crystal; space group; theory; elastic stiffness C33 [GPa]
CaLaNi6Pt2C2; P6/mmm; ML-r²SCAN; 303
Zr3RhPt2Al3; P-62m; ML-r²SCAN; 192